Within ML-DFT (r2SCAN), AgNi2Au4 in R-3m, rhombohedral is found to have an ε2 at 5 eV excluding the intraband (Drude) term of 5.1.
Within ML-DFT (r2SCAN), Pt20Ir2Ni3Cu5Ga10 in I4mm, tetragonal is found to have an ε2 at 5 eV excluding the intraband (Drude) term of 6.8.
Nb5Ag5SrBa in Amm2, orthorhombic was studied in ML-DFT (r2SCAN), where its ε2 at 5 eV excluding the intraband (Drude) term equals 5.8.
Sc4CaS5 in Immm, orthorhombic was studied in ML-DFT (r2SCAN), where its ε2 at 5 eV excluding the intraband (Drude) term equals 5.1.
Within ML-DFT (r2SCAN), CuAuCa3 in Pmmn, orthorhombic is found to have an ε2 at 5 eV excluding the intraband (Drude) term of 3.7.
Pd4Ir6Sc in P-6m2, hexagonal was studied in ML-DFT (r2SCAN), where its ε2 at 5 eV excluding the intraband (Drude) term equals 7.0.
Ba2AuSiSn2 in P-6m2, hexagonal was studied in ML-DFT (r2SCAN), where its ε2 at 5 eV excluding the intraband (Drude) term equals 6.8.
Within ML-DFT (r2SCAN), MoV8Ta3 in P3m1, trigonal is found to have an ε2 at 5 eV excluding the intraband (Drude) term of 14.
Within ML-DFT (r2SCAN), Bi2CoHf6 in P-62m, hexagonal is found to have an ε2 at 5 eV excluding the intraband (Drude) term of 11.
In2AsSe2 in C2/m, monoclinic was studied in ML-r2SCAN+rVV10, where its ε2 at 5 eV excluding the intraband (Drude) term equals 11.
La2CuS4 in P-42m, tetragonal was studied in ML-DFT (r2SCAN), where its ε2 at 5 eV excluding the intraband (Drude) term equals 7.5.
Within ML-DFT (r2SCAN), Au6Ge2As in C2/m, monoclinic is found to have an ε2 at 5 eV excluding the intraband (Drude) term of 5.3.
RhNiGa2 in Amm2, orthorhombic was studied in ML-DFT (r2SCAN), where its ε2 at 5 eV excluding the intraband (Drude) term equals 10.
RhAsGe2 in P-3m1, trigonal was studied in ML-DFT (r2SCAN), where its ε2 at 5 eV excluding the intraband (Drude) term equals 11.
Ga2PrCe5Te6Se in Fm-3m, cubic was studied in ML-r2SCAN+rVV10, where its ε2 at 5 eV excluding the intraband (Drude) term equals 9.
ScPd2P2 in I4/mmm was studied in ML-DFT (r2SCAN), where its ε2 at 5 eV excluding the intraband (Drude) term equals 7.4.
Ga2Ir2Zr in P4/nmm, tetragonal was studied in ML-DFT (r2SCAN), where its ε2 at 5 eV excluding the intraband (Drude) term equals 9.
In2Au9Zn in P3m1, trigonal was studied in ML-DFT (r2SCAN), where its ε2 at 5 eV excluding the intraband (Drude) term equals 4.6.
Within ML-DFT (r2SCAN), Th2Fe2Si2B in C2/m is found to have an ε2 at 5 eV excluding the intraband (Drude) term of 10.
Within ML-DFT (r2SCAN), InAg4Cu in P4/mmm, tetragonal is found to have an ε2 at 5 eV excluding the intraband (Drude) term of 3.6.
Within ML-DFT (r2SCAN), Cu3SeS2 in C2/m is found to have an ε2 at 5 eV excluding the intraband (Drude) term of 5.8.
Within ML-DFT (r2SCAN), Bi2CoZr6 in P-62m, hexagonal is found to have an ε2 at 5 eV excluding the intraband (Drude) term of 10.
PtCuAl3Sc3Hf6 in C2/m, monoclinic was studied in ML-DFT (r2SCAN), where its ε2 at 5 eV excluding the intraband (Drude) term equals 8.0.
Within ML-DFT (r2SCAN), Pd2NiMg in P-6m2, hexagonal is found to have an ε2 at 5 eV excluding the intraband (Drude) term of 5.4.